About these data: all values are estimated by a machine-learned model of the named method and are neither calculated nor measured. Some random noise has been added.

The table lists the ML-estimated r2SCAN work of adhesion (energy per area to part the interface into relaxed surfaces, leaving the impurity where the energy is lower) for a layer of In(101) on a substrate of HfO2(101) (tetragonal zirconia structure) with O at 3.6 atoms per nm² sandwiched between them (remark: not checked against measurements) as 0.88 J/m².
The ML-estimated r2SCAN data give the segregation energy (dopant energy at the best interface site minus that inside the semiconductor) for an extra Na atom between lattice sites sitting between the Ta5Sb4 film and the Ge(111) surface (remark: an idealized interface) as -1.9 eV.
Using ML-estimated HSE06, we find that the pairwise binding energy for Zn at a site normally held by Si next to one C atom in an interstitial position in SiGe (F-43m) (remark: all defects neutral) is 1.5 eV.
With exchange and correlation described by ML-estimated HSE06, the interstitial binding energy (relative to the existing neutral cluster and a distant neutral interstitial, positive if bound) for a single Li interstitial held at the vacancy-centred Al3V cluster in silicon is 0.9 eV.
